# Approximate values from a learned model for known or invented materials

## junction between GaAs<sub>1−x</sub>Sb<sub>x</sub> (x = 0.6875) and In<sub>x</sub>Al<sub>1−x</sub>As (x = 0.3125), pseudomorphic on In<sub>0.875</sub>Al<sub>0.125</sub>P(001)
ML-HSE06 + spin-orbit coupling results
remark: this method failed a lab check
valence band step from the second layer to the first layer: 1.00 eV

## junction between In<sub>0.6875</sub>Al<sub>0.3125</sub>As<sub>0.6875</sub>Sb<sub>0.3125</sub> and Hg<sub>0.0625</sub>Cd<sub>0.9375</sub>Se<sub>0.875</sub>Te<sub>0.125</sub>, pseudomorphic on InAs(001)
ML-HSE06 + spin-orbit coupling results
remark: this method failed a lab check
valence band step from the second layer to the first layer: 0.73 eV

## junction between In<sub>x</sub>Ga<sub>1−x</sub>Sb (x = 0.125) and GaSb, pseudomorphic on MgSe(001)
ML-HSE06 + spin-orbit coupling results
remark: this method failed a lab check
valence band step from the second layer to the first layer: 0.06 eV

## junction between Si<sub>1−x</sub>Ge<sub>x</sub> (x = 0.875) and GaAs, pseudomorphic on Si(001)
ML-HSE06 + spin-orbit coupling results
remark: this method failed a lab check
valence band step from the second layer to the first layer: 0.46 eV